Estimated by a model fitted to DFT

* Ir(111) grown on LaGa2(0001): ML-estimated r2SCAN+rVV10 work of interfacial separation 3.98 J/m2
* Sc3InN(110) grown on LaZn(111): ML-estimated r2SCAN+rVV10 work of interfacial separation 2.15 J/m2
* C2/m NbAs2(20-1) on Fm-3m Al(111): ML-estimated r2SCAN+rVV10 work of interfacial separation 1.83 J/m2
* YH2(110) grown on ZrMo2(111): ML-estimated r2SCAN+rVV10 work of interfacial separation 2.43 J/m2
* P4/mmm FePt(001) on Cmcm Zr3AlN(010): ML-estimated r2SCAN+rVV10 work of interfacial separation 4.62 J/m2
* P63/mmc PtSn(10-10) on P21/m Ta2Se3(10-1): ML-estimated r2SCAN+rVV10 work of interfacial separation 0.67 J/m2
* SrGa4(101) grown on Y3Ge5(011): ML-estimated r2SCAN+rVV10 work of interfacial separation 1.58 J/m2
* ZnCN2(110) grown on hexagonal GaN(10-10): ML-estimated r2SCAN+rVV10 work of interfacial separation 1.02 J/m2
* BaMg2P2(0001) grown on Cs2PtCl6(111): ML-estimated r2SCAN+rVV10 work of interfacial separation 0.66 J/m2
* Im-3m Cs(110) on Pm-3m TbMg(100): ML-estimated r2SCAN+rVV10 work of interfacial separation 0.56 J/m2
* P42/mnm CrO2(110) on F-43m ZnTe(110): ML-estimated r2SCAN+rVV10 (remark: this method failed a lab check: work of separation) work of interfacial separation 1.02 J/m2
* P42/mnm GeO2(100) on Pnma GaO2H(100): ML-estimated r2SCAN+rVV10 work of interfacial separation 2.02 J/m2
* V(100) grown on AlAs(110): ML-estimated r2SCAN+rVV10 (remark: this method failed a lab check: work of separation) work of interfacial separation 2.76 J/m2
* Ti2Se(100) grown on Rb2O(110): ML-estimated r2SCAN+rVV10 (remark: this method failed a lab check: work of separation) work of interfacial separation 1.23 J/m2
* PdTe(0001) grown on Th3P4(110): ML-estimated r2SCAN+rVV10 (remark: this method failed a lab check: work of separation) work of interfacial separation 2.07 J/m2
* Nd2O3(0001) grown on Ga2Te5(100): ML-estimated r2SCAN+rVV10 work of interfacial separation 0.42 J/m2
* Bi(01-12) grown on BaBr2(101): ML-estimated r2SCAN+rVV10 (remark: this method failed a lab check: work of separation) work of interfacial separation 0.27 J/m2
* P63/mcm Hf5Ge3(10-10) on Ia-3 La2O3(110): ML-estimated r2SCAN+rVV10 (remark: this method failed a lab check: work of separation) work of interfacial separation 2.15 J/m2
* Li(110) grown on Ta5Ge3(101): ML-estimated r2SCAN+rVV10 work of interfacial separation 2.07 J/m2
* MgCu2(110) grown on NaHF2(01-12): ML-estimated r2SCAN+rVV10 (remark: this method failed a lab check: work of separation) work of interfacial separation 0.58 J/m2
* cubic C(110) grown on TiPtSn(110): ML-estimated r2SCAN+rVV10 work of interfacial separation 3.77 J/m2
* Ta3Al2C(110) grown on Ba3As14(010): ML-estimated r2SCAN+rVV10 (remark: this method failed a lab check: work of separation) work of interfacial separation 2.22 J/m2
* Pm-3m PdCu3(110) on R-3c LaAlO3(10-11): ML-estimated r2SCAN+rVV10 (remark: this method failed a lab check: work of separation) work of interfacial separation 1.11 J/m2
* MgCu2(111) grown on AlF3(0001): ML-estimated r2SCAN+rVV10 (remark: this method failed a lab check: work of separation) work of interfacial separation 1.42 J/m2
* CoGe(001) grown on CuAlTe2(103): ML-estimated r2SCAN+rVV10 (remark: this method failed a lab check: work of separation) work of interfacial separation 2.07 J/m2
* Ti5Si3(10-10) grown on ZnTiO3(10-14): ML-estimated r2SCAN+rVV10 (remark: this method failed a lab check: work of separation) work of interfacial separation 3.31 J/m2
* I4/mmm La2O2Te(101) on I4/mmm Tb2O2Te(101): ML-estimated r2SCAN+rVV10 work of interfacial separation 1.91 J/m2
* Pmna PdP2O6(010) on P4/nmm PrOI(001): ML-estimated r2SCAN+rVV10 work of interfacial separation 0.18 J/m2
* Ta(100) grown on TmTl(110): ML-estimated r2SCAN+rVV10 work of interfacial separation 2.76 J/m2
* Ni2B(101) grown on HfTe3(001): ML-estimated r2SCAN+rVV10 work of interfacial separation 1.48 J/m2
* Fm-3m Co2FeAl(111) on C2/m BiSe2(10-1): ML-estimated r2SCAN+rVV10 (remark: this method failed a lab check: work of separation) work of interfacial separation 2.94 J/m2
* Nb(110) on B-ended ScB2(0001) (aluminium diboride structure): ML-estimated r2SCAN+rVV10 (remark: this method has passed no lab check, and failed one on pairs that react) work of separation (WoS) 7.16 J/m2